Rough figures, taken from calculations and perturbed at random.

The E(impurity at interface) − E(impurity in bulk Si) that approximate r2SCAN meta-GGA assigns to F as an interstitial at the interface of Si on Si0.75Ge0.25(001) (0.83×10¹⁴ per cm²) (remark: the alloy is an ordered stand-in) is about 0.02 eV.
This section concerns the Mg-Zr pair (MgSc–ZrSc) in C-type Sc2O3, whose complex binding energy (EF at the CBM, isolated defects minus complex) in approximate HSE06 hybrid DFT is 0.0 eV.
The approximate r²SCAN with hybrid band edges band offset VBM(InP) − VBM(HfO2) for amorphous HfO2 on InP (remark: a learned potential made the glass; this method failed its lab check) is 2.2 eV.
We report the approximate HSE06 hybrid DFT metastable (-2/-1) double acceptor level below the conduction band for the Si-vacancy pair (SiAl–VN) in AlN as 0.6 eV.
Result for the N-Zr pair (NO–ZrAl) in corundum (Al2O3) (remark: N_O–Zr_Al(+4) may not be converged; the host may rearrange around N_O–Zr_Al(+4)), approximate HSE06 hybrid DFT level, (+2/+4) transition level above the valence band: 1.09 eV.
[approximate r2SCAN meta-GGA] The (-2/-1) double acceptor level above the valence band for the B-Mg pair (BC–MgSi) in 4H-SiC (remark: B_C–Mg_Si can rearrange into a lower defect) is 1.20 eV.
The segregation free energy at grain boundaries (ΔF_seg) for K in Ti at 500 K, according to approximate r2SCAN meta-GGA, is -0.17 eV.
The approximate r2SCAN meta-GGA functional places the partitioning energy (bulk Si minus bulk Si0.75Ge0.25) for the Si-on-Si0.75Ge0.25(001) heterojunction with Be incorporated on an interfacial Ge or Si lattice site (1.66×10¹⁴ per cm²) (remark: the alloy is an ordered stand-in) at 0.3 eV.
With exchange and correlation described by approximate r2SCAN meta-GGA, the segregation free energy at grain boundaries (ΔF_seg) for niobium in cobalt at 650 K is -0.72 eV.
System: a BaNi/silica stack (remark: a learned potential made the glass); functional: approximate r2SCAN meta-GGA; unrelaxed work of separation: about 1.9 J m⁻².
The interfacial work of separation for Pm-3m ZrRh3 (100)/Pnma nickel germanide (001), according to approximate r²SCAN+rVV10, is about 3.61 J m⁻².
Question: For the Ge-H pair (Ge_Y–H_i) in cubic Y2O3, what is the complex binding energy (neutral pair from neutral constituents, isolated defects minus complex) in approximate HSE06 hybrid DFT? Answer: about 3.37 eV.
The approximate r²SCAN with HSE06 band edges number for the ΦBp of HfN on CdTe(001) (remark: this method failed a lab check: a barrier's change between two contacts on one III–V crystal; this method failed a lab check: a barrier's change between two nitrides or other such compounds on Si or Ge) is about 0.97 eV.
If you need the dopant energy at the interface relative to that in bulk In0.5Ga0.5P for Mg in place of Ga or In at the interface of In0.5Ga0.5P on GaAs(001) (1.56×10¹⁴ per cm²), approximate HSE06 hybrid DFT gives -0.2 eV.
Estimated complex binding energy (neutral pair from neutral constituents, isolated defects minus complex) for the Al-vacancy pair (AlSi–VSi) in 4H-SiC (remark: Al_Si–v_Si(0) can rearrange into a lower defect; Al_Si–v_Si can rearrange into a lower defect; v_Si can rearrange into a lower defect) (approximate HSE06 hybrid DFT): 0.52 eV.
The approximate r2SCAN meta-GGA value of the dopant energy at the interface relative to that in bulk GaAs for S substituting for As at the Al0.25Ga0.75As/GaAs(001) heterointerface (0.78×10¹⁴ per cm²) is about -0.06 eV.
The short answer is that the approximate r²SCAN+rVV10 with HSE06 band edges ΦBp for I4/m Nb5Se4 (100)/Imma Ca3GeO (121) (remark: this method failed a lab check: a barrier's change between two metals on one substrate) is about -0.10 eV.
We consider a film of F-43m cadmium telluride (110) on I-42d copper indium sulfide (110), for which the approximate r²SCAN+rVV10 with HSE06 band edges band offset VBM(CdTe) − VBM(CuInS2) is -0.12 eV.
